| crystal | space group | theory | transverse speed of sound [km s⁻¹] |
|---|---|---|---|
| SrRhAgGe | P4/nmm | ML-r²SCAN | 1.9 |
| CaPdSi3 | No. 65 | ML-r²SCAN | 3.6 |
| Sc3Sb | No. 63 | ML-r²SCAN | 3.1 |
| ZrNi2Ge2 | No. 139 | ML-r²SCAN | 2.8 |
| Y5In5Ir3Pd2Rh2 | No. 189 | ML-r²SCAN | 1.9 |
| HoV2Ge2 | No. 139 | ML-r²SCAN | 2.8 |
| InSbS | Pca21 | ML-r²SCAN | 1.7 |
| ZrIrP | Pnma | ML-r²SCAN | 3.1 |
| Ca4Pt2Fe | No. 166 | ML-r²SCAN | 1.9 |
| Sr2Pd2Ru | No. 71 | ML-r²SCAN | 2.0 |
| KV3Ga2O11 | No. 35 | ML-r²SCAN | 2.8 |
| C7H9AgNO7P2 | No. 2 | ML-r2SCAN+rVV10 | 2.1 |
| TiCu4Al | F-43m | ML-r²SCAN | 3.0 |
| SrMnV8As3O29 | No. 69 | ML-r2SCAN+U | 3.2 |
| NaCl-type potassium hydride | - | ML-r2SCAN+rVV10 | 2.8 |
| CaLaMg6Zr5Nb5 | No. 7 | ML-r²SCAN | 2.4 |